the a-Al$_{2}$O$_{3}$–crystalline Nb$_{3}$NiN$_{4}$ interface, with 7 O/nm² at the interface was studied in ML-r2SCAN meta-GGA (remark: a learned potential made the glass), where its unrelaxed work of separation equals 3.21 J m⁻².
the a-HfO$_{2}$–Ir$_{3}$Ta interface was studied in ML-r2SCAN meta-GGA (remark: a learned potential made the glass), where its unrelaxed work of separation equals 2.60 J m⁻².
Within ML-r2SCAN meta-GGA, the a-ZrO$_{2}$–Nb$_{3}$Zn interface (remark: a learned potential made the glass) is found to have an unrelaxed work of separation of 2.47 J m⁻².
Within ML-r2SCAN meta-GGA, CdHf on amorphous HfO2 (remark: a learned potential made the glass) is found to have an unrelaxed work of separation of 1.95 J m⁻².
the a-ZrO$_{2}$–CrPt interface, with 4.5 O/nm² at the interface was studied in ML-r2SCAN meta-GGA (remark: a learned potential made the glass), where its unrelaxed work of separation equals 3.07 J m⁻².
Within ML-r2SCAN meta-GGA, the a-SiO$_{2}$–crystalline beryllium interface (remark: a learned potential made the glass) is found to have an unrelaxed work of separation of 1.13 J m⁻².
Within ML-r2SCAN meta-GGA, the a-HfO$_{2}$–crystalline V$_{3}$NbC$_{4}$ interface, with 7 O/nm² at the interface (remark: a learned potential made the glass) is found to have an unrelaxed work of separation of 2.93 J m⁻².
BiTa on amorphous HfO2 was studied in ML-r2SCAN meta-GGA (remark: a learned potential made the glass), where its unrelaxed work of separation equals 0.27 J m⁻².
Within ML-r2SCAN meta-GGA, the a-SiO$_{2}$–TiW interface (remark: a learned potential made the glass) is found to have an unrelaxed work of separation of 3.02 J m⁻².
Within ML-r2SCAN meta-GGA, the a-Al$_{2}$O$_{3}$–largely disordered Zr$_{3}$Al interface, with 7 O/nm² at the interface (remark: a learned potential made the glass) is found to have an unrelaxed work of separation of 2.53 J m⁻².
Within ML-r2SCAN meta-GGA, the a-HfO$_{2}$–crystalline Hf$_{3}$V interface, with 7 O/nm² at the interface (remark: a learned potential made the glass) is found to have an unrelaxed work of separation of 3.06 J m⁻².
Within ML-r2SCAN meta-GGA, the a-Al$_{2}$O$_{3}$–Pd$_{3}$Ti interface (remark: a learned potential made the glass) is found to have an unrelaxed work of separation of 1.51 J m⁻².
the a-Al$_{2}$O$_{3}$–crystalline Ti$_{3}$HfN$_{4}$ interface was studied in ML-r2SCAN meta-GGA (remark: a learned potential made the glass), where its unrelaxed work of separation equals 1.37 J m⁻².
Within ML-r2SCAN meta-GGA, the a-ZrO$_{2}$–crystalline CrZr interface (remark: a learned potential made the glass) is found to have an unrelaxed work of separation of 4.22 J m⁻².
the a-Al$_{2}$O$_{3}$–RhTa interface was studied in ML-r2SCAN meta-GGA (remark: a learned potential made the glass), where its unrelaxed work of separation equals 2.42 J m⁻².
Within ML-r2SCAN meta-GGA, the a-HfSiO$_{4}$–Tc$_{3}$Cu interface (remark: a learned potential made the glass) is found to have an unrelaxed work of separation of 1.20 J m⁻².
Within ML-r2SCAN meta-GGA, the a-ZrO$_{2}$–crystalline triniobium aluminide interface, with 4.5 O/nm² at the interface (remark: a learned potential made the glass) is found to have an unrelaxed work of separation of 3.12 J m⁻².
Within ML-r2SCAN meta-GGA, the a-HfO$_{2}$–largely disordered Sc$_{3}$Pt interface, with 7 O/nm² at the interface (remark: a learned potential made the glass) is found to have an unrelaxed work of separation of 3.84 J m⁻².
Within ML-r2SCAN meta-GGA, the a-HfSiO$_{4}$–Cd$_{3}$Pd interface (remark: a learned potential made the glass) is found to have an unrelaxed work of separation of 0.39 J m⁻².
LaW on amorphous ZrO2 was studied in ML-r2SCAN meta-GGA (remark: a learned potential made the glass), where its unrelaxed work of separation equals 3.34 J m⁻².
PtW on amorphous SiO2 was studied in ML-r2SCAN meta-GGA (remark: a learned potential made the glass), where its unrelaxed work of separation equals 0.74 J m⁻².
the a-ZrO$_{2}$–crystalline Ru$_{3}$Sc interface, with 2 O/nm² at the interface was studied in ML-r2SCAN meta-GGA (remark: a learned potential made the glass), where its unrelaxed work of separation equals 3.99 J m⁻².
the a-ZrO$_{2}$–crystalline Ti$_{3}$La interface, with 7 O/nm² at the interface was studied in ML-r2SCAN meta-GGA (remark: a learned potential made the glass), where its unrelaxed work of separation equals 3.59 J m⁻².
Within ML-r2SCAN meta-GGA, the a-HfO$_{2}$–Ru$_{3}$Mn interface, with 7 O/nm² at the interface (remark: a learned potential made the glass) is found to have an unrelaxed work of separation of 2.20 J m⁻².